Machine-learned estimates follow: all values approximate what the named method would give, and none is a calculation or measurement. Some random noise has been added.

With ML-estimated r2SCAN+rVV10, the relaxed work of separation (cost per unit area of detaching the film, with the impurity on the more favourable face) for polar orthorhombic hafnia-type ZrO2(110) coated with Ga(010), with H at 1.08 monolayer coverage at the boundary (remark: this method failed a lab check: a work of adhesion's change between two substrates) is 0.3 J/m2.
For Au occupying one Ge site paired with a single Ni atom replacing Ge at nearest-neighbour distance in SiGe (remark: all defects neutral), we find the ML-estimated HSE06 pairwise binding energy to be 0.3 eV.
Within the ML-estimated HSE06 approximation, the association energy (energy released on pairing, with all species neutral) for an extra Co atom between lattice sites and one N atom in an interstitial position in adjacent positions in the TiO2 (P42/mnm) lattice takes the value 3.7 eV.
Our ML-estimated r2SCAN estimate of the minimum segregation energy (interface minus semiconductor interior, at the most favourable site) for one Cr atom in an interstitial position at the interface between amorphous SiO1.22N0.52 and Si(001) (remark: an idealized interface; a learned potential made the glass) is about -0.1 eV.
Method: ML-estimated HSE06; property: pair binding energy (neutral charge states, negative if unbound); structure: Ta at a site normally held by Mo next to the Br-on-S substitution in bulk 2H-MoS2; value: about 1.3 eV.
With the ML-estimated HSE06 functional, the defect binding energy (pair and separate parts all uncharged, positive means bound) for the Re-on-Ga substitution directly beside an interstitial Li atom in GaN works out to 0.56 eV.
The relaxed work of separation that ML-estimated r2SCAN+rVV10 assigns to CuAu(101) deposited over Zr impurities at 3.2e14 cm⁻² on 4H-type SiC(10-10) (remark: this method failed its lab check) is 3.0 J/m2.
ML-estimated HSE06 pair binding strength (energy by which the neutral pair lies below its separate neutral constituents) for the nearest-neighbour configuration of Be at a site normally held by Ge and Sn occupying one Ge site in SiGe, ordered as zinc blende (the real alloy is random): 0.1 eV.
For a system consisting of the Co(0001)/Al-ended γ-LiAlO2-type LiAlO2(101) interface after the addition of an amount of H equivalent to 0.25 ML (remark: not checked against measurements), the ML-estimated r2SCAN interfacial work of separation (both surfaces relaxed, impurity retained by the one that binds it more strongly) is about 1.37 J/m².
ML-estimated HSE06 puts the complex binding energy (sum of the two neutral formation energies minus that of the neutral pair) for Al occupying one In site immediately neighbouring one W atom in place of a host In atom in bixbyite In2O3 at about -0.1 eV.
Note on La on the Ge sublattice directly beside Se at a site normally held by O in rutile GeO2: complex binding energy (sum of the two neutral formation energies minus that of the neutral pair) with ML-estimated HSE06 is 0.5 eV.
The ML-estimated HSE06 number for the neutral-pair binding energy of the Pd-on-Si substitution and a substitutional Be atom side by side in Si is 0.7 eV.
[ML-estimated r2SCAN] The segregation energy (final minus initial energy as the dopant leaves the semiconductor interior for the best interface site) for the TiAl/Si(001) interface with Bi substituting for Si (remark: an idealized interface) is about -1.1 eV.
